Estimated by a model fitted to DFT

monoclinic HfO$_{2}$, Na$_\text{Hf}$–C$_\text{O}$ complex; ML-HSE06 hybrid DFT (remark: shallow levels aren't counted); (2-/3-) defect level above the top of the valence band: 4.05 eV
α-Al2O3 (R-3c), Ca on Al's site next to interstitial O; ML-estimated HSE06 hybrid DFT; complex binding energy ((Ca$_\text{Al}$-O$_\text{i}$)$^{2+}$ formed from Ca$_\text{Al}^{+}$ + O$_\text{i}^{+}$, energy cost of separating the pair): 0.97 eV